Machine-learning estimates, not calculations

corundum (aluminium oxide), (Ge_{Al}–Cl_{O}) defect complex
functional: surrogate HSE06
remark: shallow levels aren't counted
(0/−) defect level above the top of the valence band: 7.09 eV

monoclinic GaInO₄Zn [P2/m, no. 10], pair made of a B substitutional on Zn and a Mn interstitial, ordered alloy phase
functional: ML-HSE06
remark: shallow levels aren't counted
(4+/3+) defect level above the top of the valence band: 0.81 eV